Machine-learning estimates, not calculations

## ZB gallium arsenide, defect pair of Fe in an interstitial position and Se incorporated on the As sublattice (Fe(i)–Se(As))
ML-HSE06 results
remark: shallow levels aren't counted
transition level ε(2+/+) measured from the VBM: 0.35 eV

## monoclinic HZO (No. 7), defect pair of Ca incorporated on the Zr sublattice and As incorporated on the Hf sublattice (CaZr–AsHf), ordered alloy phase
ML-estimated HSE06 results
complex binding energy for neutral defects (> 0 is attractive): 3.04 eV

## anatase (titanium dioxide), defect pair of Te incorporated on the O sublattice and Nb incorporated on the Ti sublattice (TeO–NbTi)
surrogate HSE06 results
remark: shallow levels aren't counted
transition level ε(3+/+) measured from the VBM: 1.92 eV

## zinc-blende indium phosphide, defect pair of W incorporated on the In sublattice and B incorporated on the In sublattice (WIn–BIn)
ML-predicted HSE06 results
remark: shallow levels aren't counted
transition level ε(+/0) measured from the VBM: 1.3 eV

## zircon-type hafnium silicate, defect pair of a Hf monovacancy and La incorporated on the Hf sublattice (VHf–LaHf)
ML-predicted HSE06 results
remark: shallow levels aren't counted
transition level ε(0/-) measured down from the CBM: 5.93 eV

## 4H-silicon carbide, defect pair of N incorporated on the C sublattice and Cl incorporated on the C sublattice (NC–ClC)
surrogate HSE06 results
remark: shallow levels aren't counted
transition level ε(+/0) measured from the VBM: 2.3 eV

## cubic germanium (No. 227), interstitial Ag (Ag(i)) diffusion, diamond-cubic, net charge 0
ML-estimated HSE06 results
migration barrier: 0.37 eV

## α-quartz silica, defect pair of P incorporated on the Si sublattice and Ge incorporated on the Si sublattice (PSi–GeSi)
estimated HSE06 results
complex binding energy for Fermi energy at the valence band edge (> 0 is attractive): 0.09 eV

## corundum (aluminum oxide), defect pair of Cu in an interstitial position and Zr incorporated on the Al sublattice (Cu(i)–Zr(Al))
surrogate HSE06 results
complex binding energy for (Zr(Al)–Cu(i))′ from Zr(Al)× + Cu(i)′ (> 0 is attractive): 1.66 eV

## cubic gallium phosphide (No. 216), vacancy-assisted diffusion of substitutional N on P sites, zinc-blende, doubly negative
surrogate r2SCAN results
migration barrier: 2.67 eV

## hexagonal aluminum nitride (No. 186), interstitial Ar (Ar(i)) diffusion, wurtzite, net charge 0
surrogate r2SCAN results
migration barrier: 1.07 eV

## zinc-blende SiGe (F-43m), Ga on Si's site next to In on Ge's site, an ordered alloy
estimated HSE06 results
complex binding energy for (Ga(Si)–In(Ge))′ from Ga(Si)′ + In(Ge)′ + h⁺ (> 0 is attractive): -0.17 eV

## tetragonal tin monoxide, defect pair of Si incorporated on the Sn sublattice and La incorporated on the Sn sublattice (SiSn–LaSn)
ML-HSE06 results
complex binding energy for (La(Sn)–Si(Sn))′ from La(Sn)′ + Si(Sn)× (> 0 is attractive): 0.28 eV

## monoclinic HfO2 (P21/c), Sc on Hf's site next to Ta on Hf's site
ML-HSE06 results
remark: shallow levels aren't counted
transition level ε(+/0) measured from the VBM: 0.34 eV

## ZnSe (F-43m), Re migration by the interstitial mechanism, zinc-blende, charge 0
ML-predicted HSE06 results
migration barrier: 0.98 eV

## cubic magnesium oxide (No. 225), vacancy-assisted diffusion of substitutional Ge on Mg sites, rock-salt, doubly negative
estimated HSE06 results
migration barrier: 2.21 eV

## C-type yttria, defect pair of Zn incorporated on the Y sublattice and Hf incorporated on the Y sublattice (ZnY–HfY)
ML-HSE06 results
complex binding energy for (Hf(Y)–Zn(Y))•• from Hf(Y)• + Zn(Y)• (> 0 is attractive): 0.08 eV

## hexagonal gallium nitride, defect pair of Nb incorporated on the Ga sublattice and Hf incorporated on the Ga sublattice (NbGa–HfGa)
ML-predicted HSE06 results
remark: shallow levels aren't counted
transition level ε(+/0) measured from the VBM: 3.19 eV

## monoclinic zirconium dioxide (No. 14), defect pair of an O self-interstitial and Se incorporated on the O sublattice (O(i)–Se(O))
ML-estimated HSE06 results
complex binding energy for (Se(O)–O(i))× from Se(O)× + O(i)× (> 0 is attractive): 1.05 eV

## orthorhombic yttrium fluoride (No. 62), interstitial Pt (Pt(i)) diffusion, orthorhombic, doubly positive
ML-r2SCAN results
migration barrier: 1.96 eV

## rhombohedral perovskite LAO, defect pair of Mn in an interstitial position and Zr incorporated on the Al sublattice (Mn(i)–Zr(Al))
estimated HSE06 results
complex binding energy for (Zr(Al)–Mn(i))••• from Zr(Al)• + Mn(i)•• (> 0 is attractive): -0.17 eV

## YOF (R-3m), Mn migration by the interstitial mechanism, rhombohedral, charge +1
estimated r2SCAN results
migration barrier: 1.33 eV

## hexagonal lanthana, defect pair of W incorporated on the La sublattice and F incorporated on the O sublattice (WLa–FO)
estimated HSE06 results
complex binding energy for (F(O)–W(La))′′′′ from F(O)′ + W(La)′′′ (> 0 is attractive): 0.77 eV

## monoclinic gallium(III) oxide, defect pair of C in an interstitial position and N incorporated on the O sublattice (C(i)–N(O))
ML-HSE06 results
remark: shallow levels aren't counted
transition level ε(0/-) measured from the VBM: 3.95 eV

## h-boron nitride, defect pair of Si incorporated on the B sublattice and a N-on-B antisite defect (SiB–NB)
surrogate HSE06 results
complex binding energy for Fermi energy at mid-gap (> 0 is attractive): 0.68 eV

## bixbyite indium(III) oxide, defect pair of Sn incorporated on the In sublattice and Ca incorporated on the In sublattice (SnIn–CaIn)
ML-predicted HSE06 results
remark: shallow levels aren't counted
transition level ε(+/0) measured down from the CBM: 2.24 eV

## diamond (carbon), Te–vacancy pair (VC–TeC)
ML-predicted HSE06 results
remark: shallow levels aren't counted
transition level ε(0/-) measured from the VBM: 3.17 eV

## zinc-blende ZnTe, defect pair of Fe in an interstitial position and F in an interstitial position (Fe(i)–F(i))
estimated HSE06 results
complex binding energy for neutral defects (> 0 is attractive): 1.32 eV

## β-silicon nitride, defect pair of C incorporated on the Si sublattice and C incorporated on the Si sublattice (CSi–CSi)
surrogate HSE06 results
complex binding energy for (C(Si)–C(Si))′ from C(Si)′ + C(Si)× (> 0 is attractive): 1.15 eV

## zinc-blende GaSb (F-43m), C on Sb's site next to F on Sb's site
ML-predicted HSE06 results
remark: shallow levels aren't counted
transition level ε(0/-) measured from the VBM: 0.46 eV

## InGaZnO4 (P2/m), Cd on Zn's site next to interstitial Na, an ordered alloy
surrogate HSE06 results
complex binding energy for neutral defects (> 0 is attractive): 0.08 eV

## tetragonal rutile tin dioxide, defect pair of Ga incorporated on the Sn sublattice and Cd incorporated on the Sn sublattice (GaSn–CdSn)
ML-predicted HSE06 results
complex binding energy for (Cd(Sn)–Ga(Sn))• from Cd(Sn)• + Ga(Sn)× (> 0 is attractive): 0.81 eV